Surrogate-model predictions

Q: What does estimated r2SCAN+rVV10 give for orthorhombic ScAlO3(001) deposited on cubic Cs2PbCl6(110)?
A: The work of separation (WoS) is 0.63 J/m^2.

Task: estimate the estimated r2SCAN+rVV10 result for a Nb(110) coating on NbB(010) (remark: this method has passed no lab check, and failed one on pairs that react).
Answer: interfacial cleavage energy 4.44 J/m^2